Properties predicted by machine learning for real and hypothetical materials

With ML-DFT (r2SCAN), we obtain for Lu2B4O9 (space group C2) a me* of 1.5 m_e.
With ML-DFT (r2SCAN), we obtain for Zn3TeSeS (space group Fmm2) an E_form of -0.8 eV/atom.
With ML-DFT (r2SCAN), we obtain for MgGaAs7O14F10 (space group Cc) an ε∞ (r2SCAN) of 2.6.
With ML-DFT (r2SCAN), we obtain for Tl and La on each other's sites in La2TlO2 (space group I4/mmm) (charge: 0) an antisite pair formation energy (nearby sites) of 5.0 eV.
With ML-RPBE, we obtain for the (110) surface of SnPdSe (space group P213) a *CO adsorption energy ΔE from RPBE of -0.7 eV.
With ML-r2SCAN+rVV10, we obtain for BaZn3S4 (space group P3121) (remark: without LO-TO splitting) a highest-frequency Γ mode without LO–TO splitting of 363 cm-1.
With ML-DFT (r2SCAN), we obtain for an isolated Pd solute atom in V (space group Im-3m) a solution energy referenced to the solute's elemental chemical potential of -1.0 eV.
With ML-DFT (r2SCAN), we obtain for CaGa11(100) surface (space group I41/amd) a surface energy of 0.6 J m⁻².
With ML-DFT (r2SCAN), we obtain for a neutral O-site vacancy (VO) in LiCu3AlSbO6 (space group C2) (under oxygen-rich conditions) a formation energy of 3.8 eV.
Calculations on non-crystalline Si0.91B0.09O1.15N0.54 with ML-r2SCAN with HSE06's shift (remark: a learned potential made the glass; this method failed a lab check) yield a predicted optical band gap (Tauc) of 5.4 eV.
With ML-DFT (r2SCAN), we obtain for Cs3In(IO3)6 (space group P-1) an E_form of -0.8 eV/atom.
Calculations on tetragonal Sr4P2O (101) grown on scheelite ZrGeO4 (001) with ML-r2SCAN+rVV10 with HSE06 band edges yield a VBO (Sr4P2O − ZrGeO4) of 4.0 eV.
Calculations on orthorhombic NiSi (001) deposited on cubic BaZrO3 (110) with ML-r2SCAN+rVV10 (remark: this method failed a lab check) yield an interface separation energy of 1.8 J m⁻².
Calculations on Li on Zn's site in Zn2Si2NP3 (space group C2) (in the growth that favours it most) with ML-r2SCAN with HSE06 band edges (remark: further charges may be stable) yield a defect formation energy with EF halfway between the VBM and CBM of 0.6 eV.
With ML-hybrid DFT (HSE06), we obtain for CoYF6(331) surface (space group Fm-3m) (from the bulk band edges) a valence band maximum below the vacuum level of 10.9 eV.
Calculations on the interface between ZrC and c-BN (001) with ML-r2SCAN with HSE06 band edges (remark: this method failed a lab check) yield an electron barrier height of 3.2 eV.
Calculations on Ti6IrNbO16 (space group P-1) with ML-hybrid DFT (HSE06) yield a predicted bandgap energy of 1.9 eV.
With ML-DFT (r2SCAN), we obtain for CaH6F8 (space group P-62c) a hole effective mass of 13 m_e.
Calculations on P4/mbm RbAlF4(001) on P42/mnm IrO2(100) with ML-r2SCAN+rVV10 with HSE06 band edges yield a VBO (RbAlF4 − IrO2) of -0.5 eV.
With ML-PBEsol with spin–orbit coupling, we obtain for FeTa2S6 (space group P-1) an electrical resistivity at 300 K of 121 uOhm cm.
With ML-DFT (r2SCAN), we obtain for the interface between LaOs2 and Ge (110) an interfacial energy γ of -1.0 J m⁻².
With ML-hybrid DFT (HSE06), we obtain for SrAc2YRh3N8 (space group C2/m) a predicted bandgap energy of 0.0 eV.
Calculations on Sr4Zn6CuGe8Pt (space group P-3m1) with ML-DFT (r2SCAN) yield a bulk modulus B0 of 68 GPa.
With ML-DFT (r2SCAN), we obtain for the (301) surface of Li2OsSi (space group I4/mmm) a work function φ of 3.3 eV.
With ML-DFT (r2SCAN), we obtain for La2Bi2TeWO12 (space group P-31c) a hole effective mass of 2.0 m_e.
Calculations on La3SbS6(010) surface (space group Cmc21) (from the bulk band edges) with ML-hybrid DFT (HSE06) yield a valence band maximum below the vacuum level of 6.0 eV.
Calculations on C12HNF10 (space group P-1) with ML-r2SCAN+rVV10 yield a me* of 5 m_e.
With ML-DFT (r2SCAN), we obtain for Ho2Pd2In (space group Cmmm) a shear modulus G of 35 GPa.
With ML-r2SCAN+rVV10 with HSE06 band edges, we obtain for Sm at the Ga position (SmGa) in In3GaAs4 (space group P-43m) (Δμ at the growth limit of lowest defect ΔHf) (remark: further charges may be stable) a defect formation energy with EF halfway between the VBM and CBM of 2.0 eV.
With ML-HSE06 with spin–orbit coupling, we obtain for the Al0.4375In0.5625P/Zn0.1875Mg0.8125S0.9375Te0.0625 heterojunction, pseudomorphic on GaAs(110) (remark: this method failed a lab check) a CBO (Zn0.1875Mg0.8125S0.9375Te0.0625 − In0.5625Al0.4375P) of 0.2 eV.
Calculations on loellingite FeAs2 (001) grown on trigonal CaZn2P2 (10-11) with ML-r2SCAN+rVV10 with HSE06 band edges yield a VBO (FeAs2 − CaZn2P2) of -0.3 eV.
Calculations on PdH on Si(111) with ML-r2SCAN with HSE06 band edges (remark: this method failed a lab check) yield an electron barrier height of 0.6 eV.